Rough figures, taken from calculations and perturbed at random.

Next is GeS<sub>2</sub>(001) deposited on NaYS<sub>2</sub>(0001), where approximate r²SCAN+rVV10 with HSE06 band edges puts the conduction band offset (film relative to the substrate) at about -2.54 eV.
Note on cubic C(100) deposited on CaSnF<sub>6</sub>(11-20): conduction band offset (film relative to the substrate) with approximate r²SCAN+rVV10 with HSE06 band edges is 1.51 eV.
The short answer is that the approximate r²SCAN+rVV10 with HSE06 band edges conduction band offset (film relative to the substrate) for I4/mmm Ca4P2O(001) on Pnma Cd2GeAs4(001) is about 0.6 eV.
Evaluating the conduction band offset (film relative to the substrate) for InS(100) deposited on Sr<sub>2</sub>Ge(001) with approximate r²SCAN+rVV10 with HSE06 band edges gives about -0.1 eV.
Modelling ZnTe(110) deposited on Mg<sub>2</sub>Sn(111) with approximate r²SCAN+rVV10 with HSE06 band edges, one finds that the conduction band offset (film relative to the substrate) is about 1.2 eV.
The approximate r²SCAN+rVV10 with HSE06 band edges functional places the conduction band offset (film relative to the substrate) for CaMnO<sub>3</sub>(001) deposited on ZrSe<sub>3</sub>(001) at about 0.05 eV.
Approximate r²SCAN+rVV10 with HSE06 band edges | P4/nmm SnO(001) on Pnma LaAsTe(100) | conduction band offset (film relative to the substrate) | -1.6 eV
Based on approximate r²SCAN+rVV10 with HSE06 band edges, the conduction band offset (film relative to the substrate) for Si<sub>2</sub>N<sub>2</sub>O(110) deposited on Mg<sub>2</sub>SiO<sub>4</sub>(010) is estimated at about 1.0 eV.
The predicted conduction band offset (film relative to the substrate) for Fddd BaAu2P4(001) on I-4 ZnAl2Se4(100), using approximate r²SCAN+rVV10 with HSE06 band edges, is -1.50 eV.
What does approximate r²SCAN+rVV10 with HSE06 band edges give for the conduction band offset (film relative to the substrate) of Ag<sub>2</sub>SiO<sub>3</sub>(011) deposited on Te(10-10)? 0.60 eV.
The approximate r²SCAN+rVV10 with HSE06 band edges data give the conduction band offset (film relative to the substrate) for CdZnTe<sub>2</sub>(100) [zincblende (110)] deposited on Si<sub>3</sub>Ge(112) [diamond structure (110)] as 0.3 eV.
For the conduction band offset (film relative to the substrate) of GeAsSe(001) deposited on ScAlN<sub>2</sub>(010) [wurtzite (10-10)], approximate r²SCAN+rVV10 with HSE06 band edges yields -0.92 eV.
For MgS(100) deposited on Ba<sub>2</sub>NF(10-14), the conduction band offset (film relative to the substrate) at the approximate r²SCAN+rVV10 with HSE06 band edges level of theory is about 0.41 eV.
The conduction band offset (film relative to the substrate) for Pb<sub>2</sub>ZrTiO<sub>6</sub>(110) [perovskite (100)] deposited on NaLuS<sub>2</sub>(10-14), according to approximate r²SCAN+rVV10 with HSE06 band edges, is about 1.26 eV.
What does approximate r²SCAN+rVV10 with HSE06 band edges give for the conduction band offset (film relative to the substrate) of Rb<sub>2</sub>TeCl<sub>6</sub>(100) deposited on Ba<sub>2</sub>ZnBi<sub>2</sub>(010)? -0.69 eV.
Next is Cu<sub>2</sub>GeSe<sub>3</sub>(010) deposited on AlSb(110), where approximate r²SCAN+rVV10 with HSE06 band edges puts the conduction band offset (film relative to the substrate) at -0.86 eV.
The predicted conduction band offset (film relative to the substrate) for cubic C(100) deposited on BaSrTi<sub>2</sub>O<sub>6</sub>(110) [perovskite (100)], using approximate r²SCAN+rVV10 with HSE06 band edges, is 4.17 eV.
Result for I4mm Pb2ZrTiO6(110) [perovskite (100)] on Pm-3m KMgF3(100), approximate r²SCAN+rVV10 with HSE06 band edges level, conduction band offset (film relative to the substrate): -1.25 eV.
